{"formula": "ScSe on ZnO(0001)", "xc": "ML-r2SCAN with HSE06 band edges", "remark": "this method failed a lab check", "n-type barrier height [eV]": -0.28}
{"formula": "GaHfO4", "sg": "P-42_1m, tetragonal", "xc": "ML-r2SCAN", "modulus of rigidity [GPa]": 82}
{"formula": "In0.875Al0.125P/In0.875Ga0.125As0.4375P0.5625 on Ge(110)", "xc": "ML-HSE06+SOC", "remark": "this method failed a lab check", "valence-band edge of In0.875Al0.125P above that of In0.875Ga0.125As0.4375P0.5625 [eV]": -0.38}
{"formula": "Ca3TiGe2O9", "sg": "P21/c", "case": "(011) surface", "xc": "ML-r2SCAN", "E_surf [J m⁻²]": 1.13}
{"formula": "Li3HfZrAg3O7", "sg": "I4/mcm, tetragonal", "xc": "ML-HSE06", "estimated energy gap [eV]": 2.71}
{"formula": "Rb3TaS4", "sg": "Pnma", "case": "at 300 K", "xc": "ML-r2SCAN+rVV10", "monoisotopic lattice thermal conductivity [W m⁻¹ K⁻¹]": 0.34}
{"formula": "Th2Zn17", "sg": "R-3m, rhombohedral", "xc": "ML-r2SCAN", "modulus of rigidity [GPa]": 66}
{"formula": "ML WSSe (Se side down) on a TiN(100) electrode", "xc": "ML-r2SCAN+rVV10", "unrelaxed work of adhesion [J m⁻²]": 0.55}
{"formula": "C4H10O6Zn (11-1) surface", "sg": "C2/c, monoclinic", "xc": "ML-r2SCAN+rVV10", "E_surf [J m⁻²]": 0.29}
{"formula": "Cs2HfTe3O12 (10-14) surface", "sg": "R-3m, rhombohedral", "case": "from the bulk band edges", "xc": "ML-HSE06", "ionisation energy [eV]": 7.36}
{"formula": "GaN/LuPO4 interface", "xc": "ML-r2SCAN with hybrid band edges", "remark": "a learned potential made the glass; this method failed a lab check", "conduction-band edge of LuPO4 above that of GaN [eV]": 3.55}
{"formula": "YO(NO3)", "sg": "Aem2", "xc": "ML-r2SCAN and r2SCAN+rVV10", "static k value": 7.9}
{"formula": "In0.1875Al0.8125As0.1875Sb0.8125/Hg0.6875Cd0.3125S0.0625Te0.9375 (substrate: CdTe(001))", "xc": "ML-HSE06+SOC", "remark": "this method failed a lab check", "conduction-band edge of Hg0.6875Cd0.3125S0.0625Te0.9375 above that of In0.1875Al0.8125As0.1875Sb0.8125 [eV]": -1.05}
{"formula": "ScNi15Ge4", "sg": "P4/mmm", "case": "(115) surface", "xc": "ML-r2SCAN", "ΔE_NH3* (r2SCAN) [eV]": -1.23}
{"formula": "Ra3CuIrO6", "sg": "C2/c", "xc": "ML-r2SCAN+U", "B0 [GPa]": 93}
{"formula": "AlN(000-1)/EuSi2 interface", "xc": "ML-r2SCAN with HSE06 band edges", "remark": "this method failed a lab check", "n-type barrier height [eV]": 2.76}
{"formula": "PrNi2", "sg": "Fd-3m, cubic", "xc": "ML-r2SCAN", "intrinsic resistivity at 300 K [μΩ-cm]": 26.7}
{"formula": "BeGa2GeN4", "sg": "P3m1", "case": "(10-10) surface", "xc": "ML-r2SCAN", "ionisation energy [eV]": 5.54}
{"formula": "Dy7HoTaNb7O32", "sg": "I41/a", "case": "(101) surface, from the bulk band edges", "xc": "ML-r2SCAN", "remark": "4f levels left out", "ionisation energy [eV]": 6.76}
{"formula": "Sr6Sc2W3O18", "sg": "R-3m", "xc": "ML-HSE06", "high-frequency dielectric constant ε∞": 4.20}
{"formula": "CeNBr", "sg": "P4/nmm, tetragonal", "xc": "ML-r2SCAN+rVV10", "hole mass [mₑ]": 1.51}
{"formula": "Be2AlVN4", "sg": "I-4, tetragonal", "xc": "ML-HSE06", "estimated energy gap [eV]": 3.17}
{"formula": "ordered MgSe0.2S0.8", "sg": "I4/mmm, tetragonal", "case": "P_{S} center, in the growth that favours it most", "xc": "ML-r2SCAN with HSE06 band edges", "remark": "further charges may be stable", "formation energy ΔEf with the Fermi level at the center of the bandgap [eV]": 0.67}
{"formula": "Zn7Te7P4Se3", "sg": "P2_1/m, monoclinic", "case": "Te_{Zn} center", "xc": "ML-HSE06", "remark": "further charges may be stable", "(+/0) CTL above the VBM [eV]": 0.29}